Estimated by a model fitted to DFT

Task: estimate the ML-predicted HSE06 result for the C_In-Ga_In complex in c-In2O3.
Answer: binding energy associated with C_In(+2) + Ga_In(0) → C_In–Ga_In(+2) 0.54 eV

Q: What does ML-estimated r2SCAN give for Ni atom at an interstitial site in charge state +2 in Cu2O (Pn-3m) (cuprite)?
A: The rate-limiting migration barrier is 0.5 eV.

Q: What does ML-predicted HSE06 give for gallium at a silicon site next to substitutional scandium on the carbon sublattice in 4H-SiC (P63mc)?
A: The defect-pair binding energy for Ga_Si(-1) + Sc_C(+1) → Ga_Si–Sc_C(0) is 1.16 eV.

Task: estimate the ML-HSE06 result for a vacancy of P next to interstitial N in ZB InP (remark: shallow levels aren't counted).
Answer: +1/0 level relative to the VBM 0.49 eV

Q: What does ML-predicted HSE06 give for interstitial H next to interstitial Ni in SiGe, ordered as zinc blende (the real alloy is random) (remark: shallow levels aren't counted)?
A: The ε(+1/0) above the valence band maximum is 0.43 eV.

Task: estimate the ML-HSE06 result for the Br_O-Si_Al pair in α-Al2O3 (remark: shallow levels aren't counted).
Answer: ε(-2/-4) referenced to the valence band edge 8.06 eV

Q: What does ML-HSE06 give for F on P's site next to interstitial H in zinc-blende GaP?
A: The charge-neutral pair binding energy is 2.15 eV.

Task: estimate the ML-HSE06 result for a nearest-neighbor pair of W on the Hf site and a W atom occupying a Hf site in HfO2 (Pca21).
Answer: complex binding energy for total charge +2 0.26 eV

Q: What does ML-predicted HSE06 give for N on Si's site next to interstitial Cu in c-Si?
A: The binding energy (positive if they attract) (between neutral defects) is 1.62 eV.

Q: What does ML-estimated HSE06 give for the nearest-neighbour configuration of Nb occupying one Si site and C substituting for O in Si2N2O (Cmc21) (remark: shallow levels aren't counted)?
A: The +1/0 charge-state transition energy above the VBM is 1.6 eV.

Q: What does ML-estimated HSE06 give for C on Mo's site next to Nb on Mo's site in 2H-MoS2 (P63/mmc) (remark: shallow levels aren't counted)?
A: The -2/-3 level relative to the VBM is 1.42 eV.

Task: estimate the ML-HSE06 result for Ge interstitial [+4] in rhombohedral LaAlO3.
Answer: long-range migration barrier 1.85 eV

Q: What does estimated HSE06 give for the B-on-Ga substitution and Sn substituting for In side by side in InGaZnO4 (P2/m) (an ordered alloy)?
A: The binding energy (positive if they attract) (B_Ga(0) + Sn_In(+1) → B_Ga–Sn_In(+1)) is 0 eV.

Q: What does ML-estimated HSE06 give for the nearest-neighbour configuration of a single Ga atom replacing Sb and one In atom in place of a host Ga atom in zinc-blende GaSb (remark: shallow levels aren't counted)?
A: The -1/-2 charge-state transition energy above the VBM is 0.33 eV.

Task: estimate the ML-HSE06 result for As on O's site next to Fe on Ti's site in rutile (TiO2) (remark: shallow levels aren't counted).
Answer: (+6/+4) level measured from the valence band maximum 1.06 eV

Q: What does ML-estimated HSE06 give for one Be atom in an interstitial position directly beside an interstitial Fe atom in low quartz (SiO2)?
A: The energy released by the reaction Be_i(+2) + Fe_i(+2) → Be_i–Fe_i(+4) is -2.82 eV.

Task: estimate the ML-predicted HSE06 result for a vacancy of N next to interstitial Li in beta-Si3N4.
Answer: binding energy (positive if they attract) (between neutral defects) 4.19 eV

Q: What does ML-predicted HSE06 give for an As_O substitution paired with C in place of one Zr atom in monoclinic ZrO2 (P21/c)?
A: The energy lowering upon pairing, As_O(+7) + C_Zr(+1) → As_O–C_Zr(+8) is 2.59 eV.

Task: estimate the ML-estimated HSE06 result for an extra C atom between lattice sites with a vacancy on the Mg sublattice as its nearest neighbour in rock-salt MgO (remark: shallow levels aren't counted).
Answer: ε(-1/-2) referenced to the valence band edge 4.76 eV

Task: estimate the estimated HSE06 result for a Mn_Ga substitution paired with Sn replacing a Ga atom in β-Ga2O3.
Answer: fixed-charge binding energy (q = +1) 0.04 eV

Q: What does ML-estimated HSE06 give for N on the Te site paired with a Te vacancy in the -1 charge state in CdTe (F-43m) (zinc-blende)?
A: The migration barrier is 1.93 eV.

Q: What does ML-estimated HSE06 give for the C_O substitutional defect immediately neighbouring interstitial Co in HfZrO4 (Pc) (an ordered alloy)?
A: The fixed-charge binding energy (q = -1) is 1.13 eV.

Task: estimate the surrogate r2SCAN result for the +1 state of the H_C–V_C complex in C (Fd-3m) (diamond-cubic).
Answer: activation energy for migration 3.45 eV

Task: estimate the ML-predicted HSE06 result for substitutional N on the O sublattice paired with P in place of one Y atom in bixbyite Y2O3.
Answer: binding energy, neutral complex from neutral partners 2.2 eV